Machine-learning estimates, not calculations

When chalcopyrite MgGeAs2(110)/α-BaCu2Se2(100) is calculated with ML-predicted r2SCAN+rVV10, the work of separation W_sep is 1.2 J/m2.
When ζ-Fe2N-type W2C(010)/cubic TaN(100) is calculated with ML-predicted r2SCAN+rVV10, the work of separation W_sep is 4.1 J/m2.
When cubic Na2Se(110)/trirutile-type MgTa2O6(101) is calculated with ML-predicted r2SCAN+rVV10, the work of separation W_sep is 0.7 J/m2.
We ran ML-predicted r2SCAN+rVV10 on TiSi2(111) [Fddd]/orthorhombic AgCu2PS4(010) (remark: this method failed a lab check: work of separation) and found that its work of separation W_sep is 1.1 J/m2.
We ran ML-predicted r2SCAN+rVV10 on R-3m PtCoO2(0001) on Pca21 HfO2(110) (remark: this method failed a lab check: work of separation) and found that its work of separation W_sep is 3.4 J/m2.
When orthorhombic TiSi(110)/cubic CsBr(110) is calculated with ML-predicted r2SCAN+rVV10 (remark: this method failed a lab check: work of separation), the work of separation W_sep is 0.6 J/m2.
We ran ML-predicted r2SCAN+rVV10 on fcc Cu(110)/D019 Ti3Al(10-10) and found that its work of separation W_sep is 3.4 J/m2.
We ran ML-predicted r2SCAN+rVV10 on Ca(001) on NiSi2(110) (fluorite structure) (remark: this method has passed no lab check, and failed one on pairs that react) and found that its work of separation W_sep is 2.2 J/m2.
When hexagonal MoP(10-11)/trigonal MgO2H2(0001) is calculated with ML-predicted r2SCAN+rVV10 (remark: this method failed a lab check: work of separation), the work of separation W_sep is 0.5 J/m2.
We ran ML-predicted r2SCAN+rVV10 on P6/mmm YSi2(10-10) on R-3m Pt2Te3(0001) and found that its work of separation W_sep is 0.5 J/m2.
When Pm-3m HoRh(110) on Cmme Pb2OClF(010) is calculated with ML-predicted r2SCAN+rVV10 (remark: this method failed a lab check: work of separation), the work of separation W_sep is 1.2 J/m2.
When a film of Be(0001) on Sc2O3(110) is calculated with ML-predicted r2SCAN+rVV10 (remark: this method failed a lab check: a work of adhesion's change between two substrates), the work of separation W_sep is 1.4 J/m2.